Neural-network predictions for known or invented materials

CsSb(AsO4)2 in P-3, #147, H interstitial defect (H(i)), at the allowed chemical potentials that minimize its formation energy | ML-r2SCAN with HSE06 band edges (remark: further charges may be stable) | E_form at the VBM (q = -1) 4.8 eV
YZnPO in R-3m, #166, substitutional F impurity at the O site (F(O)), at the allowed chemical potentials that minimize its formation energy | ML-r2SCAN with HSE06 band edges (remark: further charges may be stable) | E_form at the VBM (q = -1) 3.0 eV